Estimates for ideal, clean interfaces

{"formula": "LaAlO3 (11−20)/Os (0001) interface", "xc": "ML-estimated r2SCAN+rVV10", "remark": "this method failed a lab check: a work of adhesion's change between two substrates", "reversible work per unit area to separate the interface into two free surfaces [J/m²]": 1.54}
{"formula": "tetragonal SrS2 (001) covered by cubic CoSi (110)", "xc": "ML-estimated r2SCAN+rVV10", "remark": "this method failed a lab check: work of separation", "work per unit area to separate the interface into two free surfaces [J/m²]": 1.94}
{"formula": "monoclinic BaBiO3 (111) covered by rhombohedral CuGaO2 (01-12)", "xc": "ML-estimated r2SCAN+rVV10", "work per unit area to separate the interface into two free surfaces [J/m²]": 1.09}
{"formula": "α-MoB (001) covered by antifluorite Ir2P (100)", "xc": "ML-estimated r2SCAN+rVV10", "work per unit area to separate the interface into two free surfaces [J/m²]": 5.69}
{"formula": "fcc Rh (111) covered by L21 Co2FeAl (111)", "xc": "ML-estimated r2SCAN+rVV10", "work per unit area to separate the interface into two free surfaces [J/m²]": 4.74}
{"formula": "tetragonal TiAl (001) covered by hcp Tl (0001)", "xc": "ML-estimated r2SCAN+rVV10", "work per unit area to separate the interface into two free surfaces [J/m²]": 2.32}
{"formula": "rhombohedral Ge4As2Te7 (0001) covered by zircon-type CaCrO4 (100)", "xc": "ML-estimated r2SCAN+rVV10", "work per unit area to separate the interface into two free surfaces [J/m²]": 0.34}
{"formula": "rock-salt NiO (100) covered by orthorhombic ZnSb (010)", "xc": "ML-estimated r2SCAN+rVV10", "work per unit area to separate the interface into two free surfaces [J/m²]": 0.66}
{"formula": "half-Heusler YNiSb (110) covered by α-Li3N (10-10)", "xc": "ML-estimated r2SCAN+rVV10", "work per unit area to separate the interface into two free surfaces [J/m²]": 1.31}
{"formula": "hexagonal SrIn2P2 (0001) covered by rhombohedral RbSmS2 (0001)", "xc": "ML-estimated r2SCAN+rVV10", "work per unit area to separate the interface into two free surfaces [J/m²]": 0.36}
{"formula": "cubic Mo3Ge (111) covered by cubic Nb3Pt (111)", "xc": "ML-estimated r2SCAN+rVV10", "work per unit area to separate the interface into two free surfaces [J/m²]": 5.37}
{"formula": "P6/mmm TaB2(0001) on P-6m2 LiPd(10-11)", "xc": "ML-estimated r2SCAN+rVV10", "work per unit area to separate the interface into two free surfaces [J/m²]": 3.49}
{"formula": "cubic ErAuSn (110) covered by tetragonal CuAlS2 (110)", "xc": "ML-estimated r2SCAN+rVV10", "work per unit area to separate the interface into two free surfaces [J/m²]": 1.32}
{"formula": "cubic MnS (100) covered by hexagonal Hf5Al3N (10-10)", "xc": "ML-estimated r2SCAN+rVV10", "remark": "this method failed a lab check: work of separation", "work per unit area to separate the interface into two free surfaces [J/m²]": 1.48}
{"formula": "Pnma Fe3C(110) on P4/mmm CoPt(101)", "xc": "ML-estimated r2SCAN+rVV10", "work per unit area to separate the interface into two free surfaces [J/m²]": 4.41}
{"formula": "bcc Li (111) covered by tetragonal TiAl (101)", "xc": "ML-estimated r2SCAN+rVV10", "work per unit area to separate the interface into two free surfaces [J/m²]": 1.77}